amorphous Sb20S37Se23Te20 | ML-DFT (r2SCAN) (remark: a learned potential made the glass) | static dielectric constant 20.9
Cd<sub>x</sub>Mg<sub>1−x</sub>S (x = 0.4375)/Al<sub>0.25</sub>Ga<sub>0.75</sub>As<sub>0.75</sub>Sb<sub>0.25</sub> interface grown on GaAs(110) | ML-HSE06 with spin–orbit coupling (remark: this method failed a lab check) | conduction band discontinuity ΔE<sub>c</sub> (positive if higher in the second layer) 0.30 eV
1L-Bi<sub>2</sub>Se<sub>3</sub>/Mg(10-10) | ML-r2SCAN+rVV10 | unrelaxed work of adhesion 1.86 J/m2
orthorhombic Ti<sub>4</sub>Fe<sub>2</sub>Si<sub>5</sub> (space group Ibam), Vac<sub>Ti</sub> (q = 0) center, Ti-rich | ML-DFT (r2SCAN) | formation energy E<sub>f</sub> 2.81 eV
Zn3(PO4)2 (space group Cmce) | ML-DFT (r2SCAN) | optical dielectric constant calculated with r2SCAN 3.04
Sc2Ir3Ga (space group P-3m1) | ML-DFT (PBEsol) | compression modulus 204 GPa
(11-20)-oriented hexagonal ScTi<sub>6</sub>Sn<sub>3</sub>Ir<sub>6</sub> surface (space group P-6m2) | ML-DFT (PBEsol) | surface energy per unit area 1.93 J/m2
In<sub>x</sub>Ga<sub>1−x</sub>As (x = 0.9375)/Cd<sub>0.5625</sub>Mg<sub>0.4375</sub>S<sub>0.0625</sub>Se<sub>0.9375</sub> interface grown on AlAs<sub>0.375</sub>Sb<sub>0.625</sub>(001) | ML-HSE06 with spin–orbit coupling (remark: this method failed a lab check) | conduction band discontinuity ΔE<sub>c</sub> (positive if higher in the second layer) 0.65 eV